Please note that all values here are machine-learned estimates of the indicated method's results, not actual calculations or measurements. Some random noise has been added.

The pair binding energy (energy of the isolated neutral defects minus that of the neutral pair) for one Ru atom in an interstitial position with the Sb_B substitutional defect as its nearest neighbour in BAs (F-43m), according to ML-HSE06, is -0.22 eV.
ML-HSE06 predicts the neutral-state binding energy for the 1NN complex of substitutional P on the O site with one Mo atom in an interstitial position in bixbyite In2O3 to be 2.2 eV.
In ML-HSE06, the pairing energy (isolated neutral defects minus neutral pair, positive if bound) associated with F at an interstitial site immediately neighbouring the Al interstitial in InGaZnO4 (P2/m) is 4.2 eV.
The value we adopt for the ML-HSE06 defect-defect binding energy of a single Pt atom replacing Al and an extra Zr atom between lattice sites in adjacent positions in the AlN lattice (remark: all defects neutral) is about 4.7 eV.
The value we adopt for the ML-HSE06 neutral complex binding energy of the nearest-neighbour configuration of Zr at an interstitial site and vanadium at a site normally held by Si in α-quartz SiO2 is 3.2 eV.
Using ML-HSE06, we find that the defect-pair binding energy for the Mn-on-Ti substitution immediately neighbouring C at a site normally held by O in tetragonal SrTiO3 (remark: all defects neutral) is 2.7 eV.
If you need the complex binding energy (sum of the two neutral formation energies minus that of the neutral pair) for the Au-on-Sr substitution and one Ni atom in an interstitial position on neighbouring sites in SrTiO3, ML-HSE06 gives about 4.11 eV.
